Rough figures, taken from calculations and perturbed at random

- monoclinic HfO2, V_O defect immediately neighbouring one Zr atom in place of a host Hf atom: approximate HSE06 binding energy (positive if they attract) (Zr_Hf(0) + v_O(+1) → Zr_Hf–v_O(+1)) 0.38 eV